Q: What does ML-r²SCAN with HSE06's shift give for a-Hf$_{0.63}$W$_{0.37}$O$_{2.37}$ (remark: a learned potential made the glass; this method failed a lab check)?
A: The estimated Tauc gap is 4.15 eV.

Q: What does ML-DFT-r2SCAN give for a ScRh/β-Ga$_2$O$_3$(100) Schottky junction?
A: The interface energy is -2.76 J/m².

Task: estimate the ML-DFT-HSE06 result for strontium substituting for silver in orthorhombic AgGaS$_2$ (remark: further charges may be stable).
Answer: transition level above valence band (+1/0) 2.38 eV

Q: What does ML-r²SCAN+rVV10 give for Bi$_2$MgTe$_4$ (space group Fd-3m, no. 227)?
A: The shear modulus is 12.9 GPa.

Task: estimate the ML-r²SCAN+rVV10 result for a-Ge$_{0.3}$In$_{0.25}$Mg$_{0.23}$Ga$_{0.22}$O$_{1.535}$ (remark: a learned potential made the glass).
Answer: density 5.06 g/cm³

Task: estimate the ML-r²SCAN+rVV10 with HSE06 band edges result for NiO(100)/Ba$_2$ZnO$_3$(001), coincidence cell 3.
Answer: valence offset (film less substrate) 0.63 eV

Task: estimate the ML-r²SCAN+rVV10 result for a-Si$_{0.67}$Ba$_{0.25}$B$_{0.08}$O$_{1.71}$ (remark: a learned potential made the glass).
Answer: formation energy -3.05 eV/atom

Task: estimate the ML-DFT-r2SCAN result for Be$_7$SiN$_6$ (space group C2, no. 5).
Answer: mean electron effective mass 0.52 m_e

Task: estimate the ML-DFT-r2SCAN result for a Zr$_3$Cu$_4$Si$_2$/Si(110) Schottky junction.
Answer: interface energy 0.63 J/m²

Task: estimate the ML model of a dielectric-dependent hybrid+SOC result for the β-(Al$_x$Ga$_{1-x}$)$_2$O$_3$ (x = 0.625)–β-Al$_{0.5}$In$_{0.25}$Ga$_{1.25}$O$_3$ heterointerface (substrate: β-Al$_{1.25}$In$_{0.25}$Ga$_{0.5}$O$_3$(010)) (remark: this method failed a lab check).
Answer: hole barrier from the first layer into the second -0.19 eV

Task: estimate the ML-DFT-r2SCAN result for a neutral Sc vacancy in AuScO3 (space group Cmmm) (Sc-rich).
Answer: formation energy 12.28 eV

Q: What does ML-RPBE give for the (114) surface of BaAu$_4$Bi$_2$ (space group I4/mmm, no. 139)?
A: The adsorption energy of OOH by RPBE is 3.20 eV.

Q: What does ML-r²SCAN+rVV10 give for CaCdTe$_2$ (space group I4/mcm, no. 140) (remark: without LO-TO splitting)?
A: The highest zone-center phonon frequency is 191 cm-1.

Q: What does ML-DFT-r2SCAN give for the (0001) surface of USc$_2$Ni$_9$ (space group R-3m, no. 166)?
A: The surface energy is 1.99 J/m2.

Task: estimate the ML-DFT-r2SCAN result for La11In6Ge4 (space group I4/mmm).
Answer: estimated band gap 0.00 eV

Q: What does ML-DFT-HSE06 give for K$_6$Pd$_3$Br$_4$Cl$_8$ (space group Amm2, no. 38)?
A: The estimated band gap is 2.65 eV.